Learned estimates of DFT results for known or invented materials (not simulated directly).

Q: What does ML-r²SCAN give for LaSbO4 in C2/m (at 300 K)?
A: The frequency at 50% cumulative lattice thermal conductivity is 60.0 cm⁻¹.

Q: What does ML-r2SCAN+U give for Y3Mn3Se6ClO18F2 in P-1 (at T = 300 K)?
A: The frequency at 50% cumulative lattice thermal conductivity is 40.9 cm⁻¹.

Task: estimate the ML-r²SCAN result for NaLiTb2Ru2O8 in Pnma (at T = 300 K).
Answer: frequency at 50% cumulative lattice thermal conductivity 53.5 cm⁻¹

Task: estimate the ML-r2SCAN+rVV10 result for ZnIn2Se4 in P-42m (at T = 300 K).
Answer: frequency at 50% cumulative lattice thermal conductivity 37.2 cm⁻¹

Task: estimate the ML-r2SCAN+U result for BiFeSeO6 in P-31c (at 300 K).
Answer: frequency at 50% cumulative lattice thermal conductivity 66.7 cm⁻¹

Task: estimate the ML-r2SCAN+rVV10 result for KCaP in P4/nmm (at 300 K).
Answer: frequency at 50% cumulative lattice thermal conductivity 70.6 cm⁻¹

Task: estimate the ML-r²SCAN result for InAu3Sc4O12 in Im-3 (at T = 300 K).
Answer: frequency at 50% cumulative lattice thermal conductivity 59.5 cm⁻¹

Task: estimate the ML-r²SCAN result for TaFeRuAl in P21 (at T = 300 K).
Answer: frequency at 50% cumulative lattice thermal conductivity 79.3 cm⁻¹

Task: estimate the ML-r²SCAN result for Ag2Ga2Se3S in C2 (at T = 300 K).
Answer: frequency at 50% cumulative lattice thermal conductivity 37.6 cm⁻¹

Task: estimate the ML-r²SCAN result for Tl6TeO12 in R-3 (at 300 K).
Answer: frequency at 50% cumulative lattice thermal conductivity 37.3 cm⁻¹

Q: What does ML-r²SCAN give for Li3Co3Sc4O12 in I4/mcm (at T = 300 K)?
A: The frequency at 50% cumulative lattice thermal conductivity is 75.7 cm⁻¹.

Task: estimate the ML-r²SCAN result for Li2MgCl4 in Pbam (at T = 300 K).
Answer: frequency at 50% cumulative lattice thermal conductivity 64.8 cm⁻¹

Q: What does ML-r2SCAN+rVV10 give for AgY5Te8 in F-43m (at T = 300 K)?
A: The frequency at 50% cumulative lattice thermal conductivity is 20.9 cm⁻¹.

Task: estimate the ML-r²SCAN result for Na4Sr3Zn3Cr6Se17 in P2/m (at T = 300 K).
Answer: frequency at 50% cumulative lattice thermal conductivity 41.1 cm⁻¹

Q: What does ML-r²SCAN give for AgSc5Se8 in F-43m (at T = 300 K)?
A: The frequency at 50% cumulative lattice thermal conductivity is 29.2 cm⁻¹.

Task: estimate the ML-r2SCAN+U result for CoAs2O6 in P-31m (at T = 300 K).
Answer: frequency at 50% cumulative lattice thermal conductivity 105 cm⁻¹

Q: What does ML-r2SCAN+rVV10 give for MoS3 in P21/m (at T = 300 K)?
A: The frequency at 50% cumulative lattice thermal conductivity is 69.6 cm⁻¹.

Q: What does ML-r²SCAN give for stannite Cu2HgSnS4 (at T = 300 K)?
A: The frequency at 50% cumulative lattice thermal conductivity is 27.8 cm⁻¹.

Q: What does ML-r²SCAN give for CsSn in P-43n (at 300 K)?
A: The frequency at 50% cumulative lattice thermal conductivity is 17.0 cm⁻¹.

Task: estimate the ML-r²SCAN result for MoCoGa in F-43m (at 300 K).
Answer: frequency at 50% cumulative lattice thermal conductivity 114 cm⁻¹

Task: estimate the ML-r²SCAN result for AsO2F in Cc (at T = 300 K).
Answer: frequency at 50% cumulative lattice thermal conductivity 79.8 cm⁻¹

Q: What does ML-r2SCAN+U give for NiCr15O24 in R3 (at T = 300 K)?
A: The frequency at 50% cumulative lattice thermal conductivity is 87.4 cm⁻¹.

Q: What does ML-r2SCAN+U give for In3Ga3Br2O12 in R3 (at T = 300 K)?
A: The frequency at 50% cumulative lattice thermal conductivity is 50.8 cm⁻¹.

Q: What does ML-r2SCAN+rVV10 give for Si3P4 in P-43m (at 300 K)?
A: The frequency at 50% cumulative lattice thermal conductivity is 100 cm⁻¹.